Note: every value here is a machine-learned estimate of the named method's result; none was calculated or measured. Some random noise has been added.

The surrogate HSE06 prediction for the binding energy (cost of moving the two defects far apart, all species neutral) of the 1NN complex of one F atom in an interstitial position with Na occupying one Ge site in SiGe, ordered as zinc blende (the real alloy is random) is about 2.33 eV.
Surrogate HSE06 neutral-pair binding energy (positive when the pair is more stable than its separate neutral parts) for Nb substituting for Si in the first coordination shell of one F atom in place of a host Ge atom in SiGe, ordered as zinc blende (the real alloy is random): 2.7 eV.
For the Pt interstitial held at the Zn3V cluster in Ge, surrogate HSE06 gives the interstitial binding energy (relative to the existing neutral cluster and a distant neutral interstitial, positive if bound) as about 2.5 eV.
Q: What is the surrogate HSE06 sequential binding energy (energy with which the preformed neutral cluster holds one further neutral interstitial) for Fe at an interstitial site held at a vacancy whose nearest neighbours include four Te in Si? A: about 0.4 eV.
We consider the nearest-neighbour configuration of the Se-on-Si substitution and Be substituting for Si in silicon (remark: all defects neutral), for which the surrogate HSE06 binding energy is about 2.8 eV.
